Task: estimate the ML model of a dielectric-dependent hybrid with spin–orbit coupling result for BiScO3/Ba0.5Pb0.5HfO3 on SrTiO3(001) (remark: this method failed a lab check).
Answer: electron barrier from the first layer into the second -0.06 eV

Q: What does an ML model of a dielectric-dependent hybrid with spin–orbit coupling give for the junction between β-Al₀.₂₅In₀.₂₅Ga₁.₅O₃ and β-Al₁.₅Ga₀.₅O₃, strained to β-AlGaO₃ (001) (remark: this method failed a lab check)?
A: The electron barrier from the first layer into the second is 1.43 eV.

Task: estimate the ML model of a dielectric-dependent hybrid with spin–orbit coupling result for the junction between LaGaO₃ and Ca₀.₅Pb₀.₅SnO₃, strained to K₀.₅Ag₀.₅Nb₀.₇₅Sb₀.₂₅O₃ (001) (remark: this method failed a lab check).
Answer: electron barrier from the first layer into the second -1.40 eV

Q: What does an ML model of a dielectric-dependent hybrid with spin–orbit coupling give for the junction between BiAl₀.₅Sc₀.₅O₃ and AgNbO₃, strained to BiAl₀.₅Sc₀.₅O₃ (001) (remark: this method failed a lab check)?
A: The electron barrier from the first layer into the second is -1.12 eV.

Q: What does an ML model of a dielectric-dependent hybrid with spin–orbit coupling give for β-Al0.5In0.25Ga1.25O3/β-Al1.5In0.5O3 on β-Ga2O3(−201) (remark: this method failed a lab check)?
A: The electron barrier from the first layer into the second is 0.73 eV.

Q: What does an ML model of a dielectric-dependent hybrid with spin–orbit coupling give for the junction between LaAl₀.₅In₀.₅O₃ and LaAl₀.₂₅Y₀.₇₅O₃, strained to NdScO₃ (001) (remark: this method failed a lab check)?
A: The electron barrier from the first layer into the second is 0.55 eV.

Task: estimate the ML model of a dielectric-dependent hybrid with spin–orbit coupling result for the junction between CaSnSe₃ and K₀.₅Na₀.₅TaO₃, strained to PrScO₃ (001) (remark: this method failed a lab check).
Answer: electron barrier from the first layer into the second 0.28 eV

Q: What does an ML model of a dielectric-dependent hybrid with spin–orbit coupling give for YScO3/Ba0.5Pb0.5Hf0.25Ti0.75O3 on NaTaO3(001) (remark: this method failed a lab check)?
A: The electron barrier from the first layer into the second is -3.44 eV.

Task: estimate the ML model of a dielectric-dependent hybrid with spin–orbit coupling result for the junction between PbHf₀.₂₅Sn₀.₇₅O₃ and LaScO₃, strained to KTa₀.₇₅Sb₀.₂₅O₃ (001) (remark: this method failed a lab check).
Answer: electron barrier from the first layer into the second 2.39 eV

Task: estimate the ML model of a dielectric-dependent hybrid with spin–orbit coupling result for the junction between β-Al₁.₂₅In₀.₂₅Ga₀.₅O₃ and β-Al₁.₅In₀.₅O₃, strained to β-Ga₂O₃ (010) (remark: this method failed a lab check).
Answer: electron barrier from the first layer into the second 0.06 eV

Task: estimate the ML model of a dielectric-dependent hybrid with spin–orbit coupling result for the junction between BiInO₃ and LaGa₀.₅Sc₀.₅O₃, strained to BiInO₃ (001) (remark: this method failed a lab check).
Answer: electron barrier from the first layer into the second 2.04 eV

Q: What does an ML model of a dielectric-dependent hybrid with spin–orbit coupling give for β-Al0.5In0.5GaO3/β-AlIn0.5Ga0.5O3 on β-In0.25Ga1.75O3(010) (remark: this method failed a lab check)?
A: The electron barrier from the first layer into the second is 0.15 eV.

Q: What does an ML model of a dielectric-dependent hybrid with spin–orbit coupling give for LaScO3/K0.5Na0.5SbO3 on SrTiO3(001) (remark: this method failed a lab check)?
A: The electron barrier from the first layer into the second is -4.04 eV.

Q: What does an ML model of a dielectric-dependent hybrid with spin–orbit coupling give for the junction between β-In₀.₂₅Ga₁.₇₅O₃ and β-Al₁.₂₅In₀.₂₅Ga₀.₅O₃, strained to β-Ga₂O₃ (010) (remark: this method failed a lab check)?
A: The electron barrier from the first layer into the second is 0.98 eV.

Q: What does an ML model of a dielectric-dependent hybrid with spin–orbit coupling give for β-In0.25Ga1.75O3/β-AlIn0.5Ga0.5O3 on β-Al0.75In0.25GaO3(010) (remark: this method failed a lab check)?
A: The electron barrier from the first layer into the second is 0.27 eV.

Task: estimate the ML model of a dielectric-dependent hybrid with spin–orbit coupling result for the junction between Sr₀.₅Pb₀.₅Sn₀.₇₅Ti₀.₂₅O₃ and SrHf₀.₅Sn₀.₅O₃, strained to Sr₀.₅Pb₀.₅Sn₀.₇₅Ti₀.₂₅O₃ (001) (remark: this method failed a lab check).
Answer: electron barrier from the first layer into the second 1.74 eV

Q: What does an ML model of a dielectric-dependent hybrid with spin–orbit coupling give for the junction between BaSnO₃ and Ba₀.₅Sr₀.₅ZrO₃, strained to BaSnO₃ (001) (remark: this method failed a lab check)?
A: The electron barrier from the first layer into the second is 2.60 eV.

Q: What does an ML model of a dielectric-dependent hybrid with spin–orbit coupling give for the junction between β-Ga₂O₃ and β-AlIn₀.₂₅Ga₀.₇₅O₃, strained to β-AlIn₀.₅Ga₀.₅O₃ (2̄01) (remark: this method failed a lab check)?
A: The electron barrier from the first layer into the second is 0.65 eV.

Q: What does an ML model of a dielectric-dependent hybrid with spin–orbit coupling give for β-Al1.25In0.25Ga0.5O3/β-Al1.5In0.5O3 on β-Al1.25In0.5Ga0.25O3(010) (remark: this method failed a lab check)?
A: The electron barrier from the first layer into the second is 0.08 eV.

Q: What does an ML model of a dielectric-dependent hybrid with spin–orbit coupling give for the junction between BaTiO₃ and LaScO₃, strained to Ba₀.₅Pb₀.₅SnO₃ (001) (remark: this method failed a lab check)?
A: The electron barrier from the first layer into the second is 2.72 eV.

Q: What does an ML model of a dielectric-dependent hybrid with spin–orbit coupling give for the junction between SrTiO₃ and Ba₀.₅Sr₀.₅Sn₀.₅Ti₀.₅O₃, strained to BaTiO₃ (001) (remark: this method failed a lab check)?
A: The electron barrier from the first layer into the second is 1.14 eV.

Task: estimate the ML model of a dielectric-dependent hybrid with spin–orbit coupling result for β-Ga2O3/β-Al1.25In0.5Ga0.25O3 on β-Al0.25In0.25Ga1.5O3(001) (remark: this method failed a lab check).
Answer: electron barrier from the first layer into the second 0.49 eV

Q: What does an ML model of a dielectric-dependent hybrid with spin–orbit coupling give for the junction between BaZr₀.₂₅Ge₀.₇₅O₃ and K₀.₅Ag₀.₅Ta₀.₂₅Sb₀.₇₅O₃, strained to K₀.₅Na₀.₅Ta₀.₂₅Nb₀.₇₅O₃ (001) (remark: this method failed a lab check)?
A: The electron barrier from the first layer into the second is -1.17 eV.

Task: estimate the ML model of a dielectric-dependent hybrid with spin–orbit coupling result for the junction between K₀.₅Na₀.₅TaO₃ and BaTi₀.₂₅Ge₀.₇₅O₃, strained to Ba₀.₅Sr₀.₅ZrO₃ (001) (remark: this method failed a lab check).
Answer: electron barrier from the first layer into the second -0.73 eV

Task: estimate the ML model of a dielectric-dependent hybrid with spin–orbit coupling result for the junction between PbZr₀.₇₅Ti₀.₂₅O₃ and BiGaO₃, strained to SrTiO₃ (001) (remark: this method failed a lab check).
Answer: electron barrier from the first layer into the second 0.02 eV

Task: estimate the ML model of a dielectric-dependent hybrid with spin–orbit coupling result for the junction between β-Al₁.₂₅In₀.₂₅Ga₀.₅O₃ and β-Al₀.₇₅In₀.₅Ga₀.₇₅O₃, strained to β-Al₀.₅Ga₁.₅O₃ (2̄01) (remark: this method failed a lab check).
Answer: electron barrier from the first layer into the second -0.62 eV

Q: What does an ML model of a dielectric-dependent hybrid with spin–orbit coupling give for the junction between K₀.₅Na₀.₅TaO₃ and K₀.₅Ag₀.₅NbO₃, strained to Sr₀.₅Pb₀.₅Zr₀.₂₅Sn₀.₇₅O₃ (001) (remark: this method failed a lab check)?
A: The electron barrier from the first layer into the second is -0.69 eV.

Q: What does an ML model of a dielectric-dependent hybrid with spin–orbit coupling give for the junction between YScO₃ and NaSbO₃, strained to KNbO₃ (001) (remark: this method failed a lab check)?
A: The electron barrier from the first layer into the second is -4.04 eV.

Q: What does an ML model of a dielectric-dependent hybrid with spin–orbit coupling give for the junction between SrSnO₃ and Ba₀.₅Pb₀.₅ZrO₃, strained to SrZrO₃ (001) (remark: this method failed a lab check)?
A: The electron barrier from the first layer into the second is 1.32 eV.

Task: estimate the ML model of a dielectric-dependent hybrid with spin–orbit coupling result for the junction between β-Ga₂O₃ and β-AlIn₀.₂₅Ga₀.₇₅O₃, strained to β-Al₀.₅Ga₁.₅O₃ (010) (remark: this method failed a lab check).
Answer: electron barrier from the first layer into the second 0.61 eV

Task: estimate the ML model of a dielectric-dependent hybrid with spin–orbit coupling result for the junction between La₀.₅Bi₀.₅ScO₃ and KNb₀.₇₅Sb₀.₂₅O₃, strained to PrScO₃ (001) (remark: this method failed a lab check).
Answer: electron barrier from the first layer into the second -1.63 eV

Task: estimate the ML model of a dielectric-dependent hybrid with spin–orbit coupling result for the junction between PbZr₀.₂₅Ti₀.₇₅O₃ and CaHfO₃, strained to GdScO₃ (001) (remark: this method failed a lab check).
Answer: electron barrier from the first layer into the second 2.92 eV